Within ML-DFT-r2SCAN, TiPd₂Y₈ (No. 12) is found to have an elastic constant (C11) of 81 GPa.
Within ML-r2SCAN+rVV10, Cu2PdSb2S6 (Pnma) is found to have an elastic constant (C11) of 79 GPa.